Estimated by a model fitted to DFT

formula & method & remark & work of separation [J/m²] \\
\hline
cubic ScAl$_{3}$(100)/cubic SrSe(100) interface & estimated r²SCAN+rVV10 & this method failed a lab check: work of separation & 0.5 \\
Cmcm ScSi(111) on P-6m2 MoC(11-20) & estimated r²SCAN+rVV10 & - & 3.8 \\
B2 ErMg(110)/cubic TaIr$_{3}$(100) interface & estimated r²SCAN+rVV10 & - & 4.5 \\
tetragonal Ta$_{2}$Ni(110)/palmierite-type Sr$_{3}$V$_{2}$O$_{8}$(0001) interface & estimated r²SCAN+rVV10 & this method failed a lab check: work of separation & 1.6 \\
R-3m Y2C(10-14) on P4/mbm Hf3Ge2(100) & estimated r²SCAN+rVV10 & - & 2.4 \\
L12 CuAu$_{3}$(111)/rhombohedral Bi$_{2}$Te$_{2}$S(0001) interface & estimated r²SCAN+rVV10 & this method failed a lab check: work of separation & 0.7 \\
hcp Tl(10$\bar{1}$1)/orthorhombic Sr$_{2}$Sn(001) interface & estimated r²SCAN+rVV10 & this method failed a lab check: work of separation & 1 \\
hexagonal Nb$_{2}$AlC(0001)/tetragonal ZnGeAs$_{2}$(110) interface & estimated r²SCAN+rVV10 & this method failed a lab check: work of separation & 3.2 \\
I4/mmm WSi2(001) on P63/m Nb3Te4(10-10) & estimated r²SCAN+rVV10 & - & 1.7 \\
fcc Au(111)/orthorhombic Ag$_{3}$Sn(100) interface & estimated r²SCAN+rVV10 & - & 2.3 \\
fcc Au(110)/monoclinic MoO$_{2}$(100) interface & estimated r²SCAN+rVV10 & - & 1.2 \\
α-Pt$_{2}$Si(101)/monoclinic CoGe(001) interface & estimated r²SCAN+rVV10 & - & 3.2 \\
α-Ti$_{3}$AlC$_{2}$(0001)/monoclinic MnPS$_{3}$(001) interface & estimated r²SCAN+rVV10 & this method failed a lab check: work of separation & 3.3 \\
cubic Nb$_{3}$Al$_{2}$C(110)/cubic Pd$_{3}$Sn(110) interface & estimated r²SCAN+rVV10 & - & 4.3 \\
cubic CsF(110)/orthorhombic PbZrO$_{3}$(100) interface & estimated r²SCAN+rVV10 & - & 0.9 \\
pyrite-type CuS$_{2}$(100)/Heusler Co$_{2}$FeSi(100) interface & estimated r²SCAN+rVV10 & - & 2.5 \\
P4/mmm TaRu(101) on P42/mnm ZnF2(100) & estimated r²SCAN+rVV10 & this method failed a lab check: work of separation & 2.4 \\
TaN(10$\bar{1}$0) [P$\bar{6}$m2]/rock-salt LiF(100) interface & estimated r²SCAN+rVV10 & this method failed a lab check: work of separation & 1 \\
tetragonal Ta$_{2}$Se(001)/trigonal SiO$_{2}$(01$\bar{1}$1) interface & estimated r²SCAN+rVV10 & this method failed a lab check: work of separation & 0.5 \\
cubic NiMnSb(111)/rhombohedral TlErS$_{2}$(0001) interface & estimated r²SCAN+rVV10 & this method failed a lab check: work of separation & 1 \\
rock-salt NaI(110)/cubic ZnS(110) interface & estimated r²SCAN+rVV10 & - & 0.4 \\
I4/mcm Ta2Ni(110) on R-3m Sb(0001) & estimated r²SCAN+rVV10 & - & 3.1 \\
tetragonal Nb$_{4}$N$_{5}$(001)/fcc Au(111) interface & estimated r²SCAN+rVV10 & - & 1.7 \\
pyrite-type PdAs$_{2}$(110)/orthorhombic Sc$_{2}$S$_{3}$(001) interface & estimated r²SCAN+rVV10 & this method failed a lab check: work of separation & 0.7 \\